Estimates, from a fitted model

For each compound: ML-estimated linear thermal expansion coefficient [×10⁻⁶ K⁻¹]; ML-estimated coefficient of thermal conductivity [W/(cm K)]; ML-estimated enthalpy of formation [eV/atom]; ML-estimated highest phonon frequency [meV]; ML-estimated Debye temperature [kelvin]
In0.9Ga0.1As | 5.5, 0.088, -0.30, 29.4, 248
Fe-Mn compound Fe$_{0.88}$Mn$_{0.12}$ | 12, 0.368, 0.00, 38.9, 438
Zn-Cu compound Zn$_{0.58}$Cu$_{1.42}$ | 18, 1.68, -0.08, 30.0, 358
Eu$_2$GeO$_5$ | 7.4, 0.0396, -2.99, 96.4, 354
ordered Cs$_{1.5}$K$_{0.5}$MoO$_4$ | 32, 0.0123, -2.24, 113, 201
Pd-In compound Pd$_{0.65}$In$_{0.35}$ | 15, 0.305, -0.58, 24.9, 232
SiTe$_4$Zn$_2$ | 11, 0.0231, -0.41, 45.0, 204
SrGeS$_3$ | 14, 0.0120, -1.31, 54.7, 270
Tl$_6$SeO$_6$ | 27, 0.0067, -0.82, 75.6, 130
ZrNiGe (zirconium nickel germanide) | 10, 0.067, -0.84, 35.4, 444
KGdS$_2$O$_8$ | 16, 0.0264, -2.36, 148, 365
KTi2O4 | 15, 0.0271, -3.07, 92.9, 533
NaLuMo$_2$O$_8$ | 12, 0.0281, -2.51, 113, 333
Eu$_{0.74}$Ba$_{0.26}$MnO$_3$ (europium barium manganese oxide) | 10, 0.0234, -2.75, 77.5, 450
C1 F1 Nd1 O3 | 15, 0.0208, -2.96, 191, 427
Ni1.24Ti0.76 | 12, 0.103, -0.40, 37.3, 358